Machine-learning estimates, not calculations

4H-SiC, Ta at a site normally held by Si with S substituting for Si as its nearest neighbour by ML-predicted HSE06 => neutral-state association energy 0.93 eV
zinc-blende SiGe, Ag_Si-Pd_Ge complex, an ordered alloy by ML-HSE06 => energy lowering upon pairing, Ag_Si(-1) + Pd_Ge(0) → Ag_Si–Pd_Ge(-1) 1.09 eV